Approximate values from a learned model for materials that may not exist (not first-principles results)

Compound	Space group	Functional	G [GPa]
CsAc₃SbPTe₂	P2/m	ML-r2SCAN+rVV10	22.1
HgBe₃Te₄	I4̄2m	ML-r2SCAN+rVV10	32.0